Estimates from a network trained on simulations for materials that may not exist (not first-principles results)

| compound | symmetry | method | unscreened plasma energy of free electrons [eV] |
|---|---|---|---|
| Ti6Cu4MoIr | P4mm | ML-r2SCAN | 3.1 |
| PdBi5Ga2 | Pbam | ML-r2SCAN | 4.1 |
| La3N2Ge | P-3m1 | ML-r2SCAN | 2.8 |
| Ba3Pd2Pt2 | Immm | ML-r2SCAN | 2.2 |
| IrAgCu2 | P4/mmm | ML-r2SCAN | 5.5 |
| Fe2Ga3 | R-3m | ML-r2SCAN | 3.5 |
| Sr2Pd2SiCd | Imm2 | ML-r2SCAN | 3.8 |
| Mg5InSn2 | Immm | ML-r2SCAN | 6.3 |
| Ca2Zn5Hf | Cmcm | ML-r2SCAN | 3.3 |
| W3C2 | P21/m | ML-r2SCAN | 4.5 |
| La5In4Ge | P4/mmm | ML-r2SCAN | 3.0 |
| Cu6TiCaSe8 | F-43m | ML-r2SCAN | 2.0 |